Machine-learning estimates, not calculations

With ML-r2SCAN+rVV10, we obtain for Ir (111)/LaInO3 (001) (orthorhombic perovskite structure) (remark: this method failed a lab check: a work of adhesion's change between two substrates) a work of separation of 1.89 J/m².
Calculations on the TaN (10-10) [P-6m2]/trigonal AgScSe2 (10-10) interface with ML-r2SCAN+rVV10 (remark: this method failed a lab check: work of separation) yield a work of separation of 0.35 J/m².
Calculations on the body-centered cubic Li (100)/hexagonal Tm (0001) interface with ML-r2SCAN+rVV10 yield a work of separation of 1.46 J/m².
Calculations on the orthorhombic MgB7 (011)/rhombohedral ZnPtF6 (01-12) interface with ML-r2SCAN+rVV10 yield a work of separation of 1.99 J/m².
With ML-r2SCAN+rVV10, we obtain for P4/nmm Ta2Se(001) on Pm-3m Fe4N(100) a work of separation of 1.73 J/m².
With ML-r2SCAN+rVV10, we obtain for the tetragonal Co2B (101)/tetragonal Nb3B2 (100) interface a work of separation of 4.79 J/m².
Calculations on the orthorhombic Pd7Se4 (110)/face-centered cubic Ni (100) interface with ML-r2SCAN+rVV10 yield a work of separation of 3.09 J/m².
With ML-r2SCAN+rVV10, we obtain for the α-Ta (110)/orthorhombic CuSe2 (001) interface a work of separation of 3.86 J/m².
With ML-r2SCAN+rVV10, we obtain for the anti-ThCr2Si2-type La2BiO2 (101)/cubic InP (110) interface (remark: this method failed a lab check: work of separation) a work of separation of 0.89 J/m².
Calculations on the L12 ScRh3 (111)/rhombohedral Ni3S2 (10-11) interface with ML-r2SCAN+rVV10 yield a work of separation of 2.79 J/m².
Calculations on Pmmn TaNi3(010) on Fm-3m LaH2(110) with ML-r2SCAN+rVV10 yield a work of separation of 2.6 J/m².
Calculations on the cubic BP (110)/orthorhombic MoO3 (100) interface with ML-r2SCAN+rVV10 yield a work of separation of 1.15 J/m².
With ML-r2SCAN+rVV10, we obtain for the tetragonal Ba2CaWO6 (110)/cubic BaZrO3 (100) interface a work of separation of 2.7 J/m².
With ML-r2SCAN+rVV10, we obtain for the tetragonal MoO2 (100)/B1 LiF (100) interface (remark: this method failed a lab check: work of separation) a work of separation of 0.17 J/m².
With ML-r2SCAN+rVV10, we obtain for Fm-3m Cu(100) on P4/nmm TaMoN(001) a work of separation of 2.13 J/m².
With ML-r2SCAN+rVV10, we obtain for the pyrite CuS2 (100)/orthorhombic ScGe (010) interface a work of separation of 2.06 J/m².